Neural-network predictions:

Crystal & Symmetry & System & Method & Remark & (0/-) defect level below the bottom of the conduction band [eV] \\
\hline
orthorhombic barium zirconium oxide (BaZrO3) & Pnma & Ag-on-Zr substitution & ML-r2SCAN+rVV10 with HSE06 band edges & further charges may be stable & 3.62 \\